Surrogate-model predictions for real and hypothetical materials

crystal & symmetry & functional & shear modulus [GPa] \\
\hline
N$_{14}$Sc$_8$Zr$_7$ & R$\bar{3}$m, No. 166 & ML-r²SCAN & 165 \\